At the ML-r²SCAN+rVV10 level, amorphous Si96Ca4 oxide (remark: a learned potential made the glass) shows a formation energy of -2.99 eV atom⁻¹.
At the ML-r²SCAN+rVV10 level, amorphous Sb46Ge7Se47 (remark: a learned potential made the glass) shows a density of 5.35 g cm⁻³.